Q: What does ML-r2SCAN with HSE06's shift give for amorphous Al68La21Co11 oxide (remark: a learned potential made the glass; this method failed a lab check)?
A: The predicted Tauc band gap is 4.77 eV.

Q: What does ML-r2SCAN with HSE06's shift give for melt-quenched amorphous Si0.73Mg0.27O0.709N0.681 (remark: a learned potential made the glass; this method failed a lab check)?
A: The predicted Tauc band gap is 5.09 eV.

Task: estimate the ML-r2SCAN with HSE06's shift result for amorphous Sb19Se43Te38 (remark: a learned potential made the glass; this method failed a lab check).
Answer: predicted Tauc band gap 0.75 eV

Task: estimate the ML-r2SCAN with HSE06's shift result for melt-quenched amorphous Sn15Ge24Se61 (remark: a learned potential made the glass; this method failed a lab check).
Answer: predicted Tauc band gap 1.22 eV

Task: estimate the ML-r2SCAN with HSE06's shift result for amorphous Hf55Si35La10 oxide (remark: a learned potential made the glass; this method failed a lab check).
Answer: predicted Tauc band gap 5.87 eV

Q: What does ML-r2SCAN with HSE06's shift give for amorphous Al59Si23La18 oxynitride with 44% N (remark: a learned potential made the glass; this method failed a lab check)?
A: The predicted Tauc band gap is 4.57 eV.

Q: What does ML-r2SCAN with HSE06's shift give for melt-quenched amorphous Si0.83Ca0.17O0.437N0.929 (remark: a learned potential made the glass; this method failed a lab check)?
A: The predicted Tauc band gap is 4.84 eV.

Q: What does ML-r2SCAN with HSE06's shift give for melt-quenched amorphous Ge17Te31Se31S21 (remark: a learned potential made the glass; this method failed a lab check)?
A: The predicted Tauc band gap is 1.09 eV.

Q: What does ML-r2SCAN with HSE06's shift give for amorphous Ca52Zr26Al22 oxide (remark: a learned potential made the glass; this method failed a lab check)?
A: The predicted Tauc band gap is 5.35 eV.

Task: estimate the ML-r2SCAN with HSE06's shift result for amorphous Si33Ge33Te34 (remark: a learned potential made the glass; this method failed a lab check).
Answer: predicted Tauc band gap 0.66 eV

Task: estimate the ML-r2SCAN with HSE06's shift result for melt-quenched amorphous As48Se12S40 (remark: a learned potential made the glass; this method failed a lab check).
Answer: predicted Tauc band gap 1.74 eV

Q: What does ML-r2SCAN with HSE06's shift give for melt-quenched amorphous Ge40Si11Te5Se44 (remark: a learned potential made the glass; this method failed a lab check)?
A: The predicted Tauc band gap is 0.91 eV.

Task: estimate the ML-r2SCAN with HSE06's shift result for melt-quenched amorphous Hf0.84Nb0.16O0.297N1.189 (remark: a learned potential made the glass; this method failed a lab check).
Answer: predicted Tauc band gap 2.76 eV

Q: What does ML-r2SCAN with HSE06's shift give for melt-quenched amorphous Ti0.84Hf0.16O1.24N0.507 (remark: a learned potential made the glass; this method failed a lab check)?
A: The predicted Tauc band gap is 3.18 eV.

Q: What does ML-r2SCAN with HSE06's shift give for amorphous Si64B36 oxynitride with 40% N (remark: a learned potential made the glass; this method failed a lab check)?
A: The predicted Tauc band gap is 5.26 eV.

Task: estimate the ML-r2SCAN with HSE06's shift result for amorphous Hf90Sc6S4 oxide (remark: a learned potential made the glass; this method failed a lab check).
Answer: predicted Tauc band gap 5.41 eV

Task: estimate the ML-r2SCAN with HSE06's shift result for melt-quenched amorphous Ag21Si20Se59 (remark: a learned potential made the glass; this method failed a lab check).
Answer: predicted Tauc band gap 1.69 eV

Task: estimate the ML-r2SCAN with HSE06's shift result for amorphous Zr49Ta39Si12 oxide (remark: a learned potential made the glass; this method failed a lab check).
Answer: predicted Tauc band gap 4.91 eV

Q: What does ML-r2SCAN with HSE06's shift give for melt-quenched amorphous Hf0.61Mg0.2Y0.19O0.853N0.568 (remark: a learned potential made the glass; this method failed a lab check)?
A: The predicted Tauc band gap is 3.50 eV.

Q: What does ML-r2SCAN with HSE06's shift give for amorphous S57Ca33B10 oxynitride with 39% N (remark: a learned potential made the glass; this method failed a lab check)?
A: The predicted Tauc band gap is 4.76 eV.

Task: estimate the ML-r2SCAN with HSE06's shift result for melt-quenched amorphous Mg49Ge7Se44 (remark: a learned potential made the glass; this method failed a lab check).
Answer: predicted Tauc band gap 2.39 eV

Task: estimate the ML-r2SCAN with HSE06's shift result for a-Al38Ga36Sb26 (remark: a learned potential made the glass; this method failed a lab check).
Answer: predicted Tauc band gap 1.14 eV

Q: What does ML-r2SCAN with HSE06's shift give for melt-quenched amorphous Si0.71Sr0.29O1.308N0.268 (remark: a learned potential made the glass; this method failed a lab check)?
A: The predicted Tauc band gap is 5.54 eV.

Task: estimate the ML-r2SCAN with HSE06's shift result for melt-quenched amorphous (HfO2)0.681(MgO)0.272(B2O3)0.047 (remark: a learned potential made the glass; this method failed a lab check).
Answer: predicted Tauc band gap 5.63 eV

Task: estimate the ML-r2SCAN with HSE06's shift result for melt-quenched amorphous (SiO2)0.63(B2O3)0.301(P2O5)0.068 (remark: a learned potential made the glass; this method failed a lab check).
Answer: predicted Tauc band gap 8.03 eV

Q: What does ML-r2SCAN with HSE06's shift give for melt-quenched amorphous Zn75Ge3S22 (remark: a learned potential made the glass; this method failed a lab check)?
A: The predicted Tauc band gap is 1.65 eV.

Task: estimate the ML-r2SCAN with HSE06's shift result for melt-quenched amorphous (SiO2)0.503(TiO2)0.404(Nb2O5)0.093 (remark: a learned potential made the glass; this method failed a lab check).
Answer: predicted Tauc band gap 4.48 eV

Q: What does ML-r2SCAN with HSE06's shift give for melt-quenched amorphous Mo41Ge26Te33 (remark: a learned potential made the glass; this method failed a lab check)?
A: The predicted Tauc band gap is 1.61 eV.

Task: estimate the ML-r2SCAN with HSE06's shift result for amorphous Ga18Se70Te12 (remark: a learned potential made the glass; this method failed a lab check).
Answer: predicted Tauc band gap 1.07 eV

Q: What does ML-r2SCAN with HSE06's shift give for melt-quenched amorphous (B2O3)0.326(Y2O3)0.225(SiO2)0.45 (remark: a learned potential made the glass; this method failed a lab check)?
A: The predicted Tauc band gap is 6.64 eV.

Task: estimate the ML-r2SCAN with HSE06's shift result for melt-quenched amorphous (SnO2)0.901(In2O3)0.099 (remark: a learned potential made the glass; this method failed a lab check).
Answer: predicted Tauc band gap 2.14 eV

Task: estimate the ML-r2SCAN with HSE06's shift result for melt-quenched amorphous Bi15Ge66Se19 (remark: a learned potential made the glass; this method failed a lab check).
Answer: predicted Tauc band gap 0.39 eV